Within ML-r2SCAN+rVV10, niobium silicon yttrium oxide glass (Nb0.56Si0.28Y0.16O2.2) (remark: a learned potential made the glass) is found to have a volumetric mass density of 3.98 g/cc.

Hf-B-O glass (cation ratio Hf:B = 95:5) was studied in ML-r2SCAN+rVV10 (remark: a learned potential made the glass), where its volumetric mass density equals 9.28 g/cc.

amorphous N74Y14B12 oxide was studied in ML-r2SCAN+rVV10 (remark: a learned potential made the glass), where its volumetric mass density equals 3.50 g/cc.

Within ML-r2SCAN+rVV10, amorphous Bi50B50 oxide (remark: a learned potential made the glass) is found to have a volumetric mass density of 6.48 g/cc.

Within ML-r2SCAN+rVV10, amorphous Hf81Ge9Zr6Si4 oxide (remark: a learned potential made the glass) is found to have a volumetric mass density of 8.52 g/cc.

amorphous Zr39Ti37Al24 oxide was studied in ML-r2SCAN+rVV10 (remark: a learned potential made the glass), where its volumetric mass density equals 4.45 g/cc.

Ti-K-O glass (cation ratio Ti:K = 90:10) was studied in ML-r2SCAN+rVV10 (remark: a learned potential made the glass), where its volumetric mass density equals 3.83 g/cc.

Within ML-r2SCAN+rVV10, Te-Ag-Se glass (21 at.% Ag and 18 at.% Se, balance Te) (remark: a learned potential made the glass) is found to have a volumetric mass density of 6.41 g/cc.

amorphous Hf22Ni32P24Nb22 was studied in ML-r2SCAN meta-GGA (remark: a learned potential made the glass), where its volumetric mass density equals 9.53 g/cc.

Within ML-r2SCAN+rVV10, silicon potassium sodium oxide glass (Si0.54K0.31Na0.15O1.31) (remark: a learned potential made the glass) is found to have a volumetric mass density of 2.32 g/cc.

Se-S-In glass (16 at.% S and 7 at.% In, balance Se) was studied in ML-r2SCAN+rVV10 (remark: a learned potential made the glass), where its volumetric mass density equals 4.11 g/cc.

IGZO glass (In:Zn:Ga = 64:23:13) was studied in ML-r2SCAN+rVV10 (remark: a learned potential made the glass), where its volumetric mass density equals 6.46 g/cc.

Within ML-r2SCAN+rVV10, Te-Se-As glass (14 at.% Se and 8 at.% As, balance Te) (remark: a learned potential made the glass) is found to have a volumetric mass density of 5.52 g/cc.

Se-Sb-Ge glass (23 at.% Sb and 11 at.% Ge, balance Se) was studied in ML-r2SCAN+rVV10 (remark: a learned potential made the glass), where its volumetric mass density equals 4.79 g/cc.

gallium silicon indium zinc oxide glass (Ga0.53Si0.19In0.18Zn0.1O1.545) was studied in ML-r2SCAN+rVV10 (remark: a learned potential made the glass), where its volumetric mass density equals 4.94 g/cc.

Within ML-r2SCAN+rVV10, LaSiON glass (21.1 at.% La, 16.6 at.% Si, 57.3 at.% O and 5 at.% N) (remark: a learned potential made the glass) is found to have a volumetric mass density of 4.98 g/cc.

amorphous Hf50Si31Ta10Al9 oxide was studied in ML-r2SCAN+rVV10 (remark: a learned potential made the glass), where its volumetric mass density equals 6.43 g/cc.

hafnium silicon aluminum magnesium oxide glass (Hf0.58Si0.21Al0.14Mg0.07O1.86) was studied in ML-r2SCAN+rVV10 (remark: a learned potential made the glass), where its volumetric mass density equals 6.89 g/cc.

Within ML-r2SCAN+rVV10, silicon aluminum phosphorus oxide glass (Si0.54Al0.25P0.21O1.98) (remark: a learned potential made the glass) is found to have a volumetric mass density of 2.33 g/cc.

La-Al-O glass (cation ratio La:Al = 62:38) was studied in ML-r2SCAN+rVV10 (remark: a learned potential made the glass), where its volumetric mass density equals 5.32 g/cc.

Si-Ge-O glass (cation ratio Si:Ge = 62:38) was studied in ML-r2SCAN+rVV10 (remark: a learned potential made the glass), where its volumetric mass density equals 2.76 g/cc.

non-crystalline Co-B (9 at.% B, balance Co) was studied in ML-r2SCAN meta-GGA (remark: a learned potential made the glass), where its volumetric mass density equals 8.68 g/cc.

Within ML-r2SCAN+rVV10, amorphous Pb48Fe36Zr16 oxynitride with 47% N (remark: a learned potential made the glass) is found to have a volumetric mass density of 6.82 g/cc.

Hf-Ti-Al-O glass (cation ratio Hf:Ti:Al = 78:13:9) was studied in ML-r2SCAN+rVV10 (remark: a learned potential made the glass), where its volumetric mass density equals 8.42 g/cc.